{"compound": "amorphous Si23Bi31S26Se20", "method": "ML-r2SCAN+rVV10", "remark": "a learned potential made the glass", "Young's modulus [GPa]": 20.3}
{"compound": "MgHgSiS4", "space_group": "I-4", "system": "(211) surface", "method": "ML-r2SCAN+rVV10", "surface energy [J/m²]": 0.60}